Q: What does ML-r2SCAN give for the (110) facet of orthorhombic ZrSnO₄ in Pnc2, #30?
A: The ionization potential is 7.2 eV.

Q: What does ML-r2SCAN+rVV10 give for the (0001) facet of rhombohedral ZrSn(BO₃)₂ in R3̄, #148?
A: The ionization potential is 5.7 eV.

Task: estimate the ML-r2SCAN result for the (101) surface of AlB2P3 in Cc.
Answer: ionization potential 5.5 eV

Q: What does ML-r2SCAN give for the (100) facet of orthorhombic InZrTaN₄ in Pnma, #62?
A: The ionization potential is 5.3 eV.

Task: estimate the ML-r2SCAN result for the (110) surface of Rb2CdGeS4 in I-42m.
Answer: ionization potential 3.6 eV

Task: estimate the ML-r2SCAN result for the (100) facet of cubic CaHfO₃ in Pm3̄m, #221.
Answer: ionization potential 5.2 eV

Task: estimate the ML-r2SCAN+rVV10 result for the (101̄0) facet of hexagonal CaO in P6₃/mmc, #194.
Answer: ionization potential 3.9 eV

Task: estimate the ML-r2SCAN result for the (001) facet of monoclinic K₄ZnSeTe₂ in P2₁/c, #14.
Answer: ionization potential 3.7 eV

Q: What does ML-r2SCAN give for the (001) facet of monoclinic SmV₃O₉ in P2₁/m, #11 (remark: 4f levels left out)?
A: The ionization potential is 7.8 eV.

Q: What does ML-r2SCAN+rVV10 give for the (022̄1) facet of rhombohedral Bi₂GeSe₄ in R3m, #160?
A: The ionization potential is 5.1 eV.

Task: estimate the ML-r2SCAN result for the (110) surface of Ba2MgSb6O18 in P42/mnm.
Answer: ionization potential 6.3 eV

Task: estimate the ML-r2SCAN result for the (11-20) surface of SrTiSiF2 in P3m1.
Answer: ionization potential 3.9 eV

Task: estimate the ML-r2SCAN result for the (112) facet of tetragonal ordered CdSe₀.₈S₀.₂ in I4̄m2, #119.
Answer: ionization potential 6.0 eV

Task: estimate the ML-r2SCAN+rVV10 result for the (0001) facet of trigonal Pd₂HfI₆ in P3̄, #147.
Answer: ionization potential 5.8 eV

Q: What does ML-r2SCAN give for the (100) surface of Al2Se3 in Imm2?
A: The ionization potential is 6.2 eV.

Q: What does ML-r2SCAN+rVV10 give for the (001) facet of orthorhombic NaAlZr₂N₄ in Cmcm, #63?
A: The ionization potential is 4.4 eV.